Learned estimates of DFT results:

berryite (Cu₃Bi₇Pb₃Ag₂S₁₆), (001) surface plane; an ML model of the study of adsorption in HSE06 (starting from r²SCAN's structures); E_ads(F) from HSE06 0.70 eV
monolayer BiOBr on Td-WTe2; ML-r²SCAN+rVV10; unrelaxed work of separation W_sep 0.21 J/m²